Q: What does ML-r²SCAN give for Ca₂Rh₄GeP₃ in P4̄m2?
A: The bare intraband plasma frequency ħω_p is 3.81 eV.

Q: What does ML-r²SCAN give for Zr₂Ti₂C₃ in C2/m?
A: The bare intraband plasma frequency ħω_p is 3.40 eV.

Q: What does ML-r²SCAN give for TiPd₉Si₂ in P4/mmm?
A: The bare intraband plasma frequency ħω_p is 2.50 eV.

Task: estimate the ML-r²SCAN result for BaNiPu2N4 in Cmcm.
Answer: bare intraband plasma frequency ħω_p 1.34 eV

Task: estimate the ML-r²SCAN result for SrLaIn in I4mm.
Answer: bare intraband plasma frequency ħω_p 2.54 eV

Q: What does ML-r²SCAN give for Au3Ga2Al in Pmmn?
A: The bare intraband plasma frequency ħω_p is 5.89 eV.

Q: What does ML-r²SCAN give for L21 Au₂TiIn?
A: The bare intraband plasma frequency ħω_p is 4.55 eV.

Q: What does ML-r²SCAN give for La₂Pt₆InGe in C2/m?
A: The bare intraband plasma frequency ħω_p is 3.31 eV.